Formula, Symmetry, System, Functional, Remark, Result
ZrRhSn, P-62c, -, ML-r²SCAN, without LO-TO splitting, highest Γ-point phonon frequency 225 cm⁻¹
orthorhombic LiClO4, "Pnma, #62", "v_Li (q = 0), Li-rich regime", ML-r2SCAN+rVV10, -, defect formation energy 6.07 eV
monoclinic Pt2IrCr, "C2/m, #12", -, ML-r²SCAN, -, enthalpy of formation -0.25 eV atom⁻¹
non-crystalline 32.5Y2O3–26.2P2O5–22.2SiO2–19GeO2 (mol%), -, -, ML-r²SCAN, a learned potential made the glass, static dielectric constant 9.3
cubic Rb2Te (110)/orthorhombic Ag3Sn (100), -, -, ML-r2SCAN+rVV10, this method failed a lab check, W_sep 0.62 J m⁻²
Fe4In2Se9, P-3c1, (0001) surface, ML-r²SCAN, -, ionisation energy 5.68 eV
tetragonal GaKTe2, "I-4m2, #119", -, ML-r²SCAN, -, ε_elec from r2SCAN 7.21
Al0.875In0.125Sb/AlSb on a (001) GaAs substrate, -, -, ML-HSE06 + SOC, this method failed a lab check, conduction band discontinuity ΔEc (positive if higher in AlSb) 0.04 eV